Machine-learning estimates for known or invented materials (not calculations)

We ran ML-r2SCAN on Y2AuAl [#11] and found that its spectral width of the indefinite-permittivity range is 0.00 eV.

We ran ML-HSE06 on SrCu(CO3)F2 [#57] and found that its birefringence δ is 0.12.